Approximate values from a learned model (not first-principles results).

- YPb2 in contact with H-terminated diamond(110): ML-DFT-r2SCAN interface energy E_int -0.4 J/m2
- Te22W14SeO7 in R-3m, No. 166: ML-r2SCAN and r2SCAN+rVV10 optical permittivity ε_opt 12
- Ir(HF2)3 in P-1: ML-r2SCAN+rVV10 electron band mass 10 m₀
- Fr2TcCl6 in I4/m, No. 87: ML-r2SCAN+rVV10 (remark: without LO-TO splitting) maximum zone-center phonon frequency (no LO-TO splitting) 334 cm^-1
- crystalline MoOs gate electrode on amorphous HfO2: ML-DFT-r2SCAN (remark: a learned potential made the glass; this method failed a lab check) metal gate effective work function 4.3 eV
- monolayer GaTe on Ti2CCl2: ML-r2SCAN+rVV10 unrelaxed interfacial cleavage energy 0.2 J/m2
- Al0.375Ga0.625Sb/In0.625Ga0.375As on InP(001): ML-HSE06+SOC (remark: this method failed a lab check) VBO (Al0.375Ga0.625Sb − In0.625Ga0.375As) 0.7 eV
- C7H14ClNO2 in P21/m, No. 11, evaluated at temperature T = 300 K: ML-r2SCAN+U monoisotopic lattice thermal conductivity 1.4 W/(m·K)